Wherever a method is named below, the value is a machine-learned estimate of what it would give, not a calculation or measurement. Some random noise has been added.

The table lists the surrogate HSE06 sequential binding energy (energy with which the preformed neutral cluster holds one further neutral interstitial) for the Ta_i defect added to a cluster of four Al substituted next to a vacancy in Si-I as about 1.90 eV.
System: the complex formed by Hf incorporated on the Y sublattice and S incorporated on the O sublattice (Hf_Y–S_O) in cubic Y2O3; functional: surrogate HSE06; pairing energy (isolated defects minus complex) for neutral defects: 0.3 eV.
In this work, the pair binding energy for gold substituting for W adjacent to one copper atom adsorbed on the sheet in single-layer WS2 (remark: all defects neutral) at the surrogate HSE06 level is 2.16 eV.
When Al(111) on VB(101) (CrB structure) with 8.1 atoms of hydrogen per square nanometre between them (remark: not checked against measurements) is treated with surrogate r2SCAN, the work of separation after relaxation is 1.3 J/m².
For a defect pair in single-layer MoSe2 with one silicon atom in place of a host Se atom next to silver at a site normally held by Mo (remark: all defects neutral), surrogate HSE06 gives the defect-pair binding energy as about 1.5 eV.
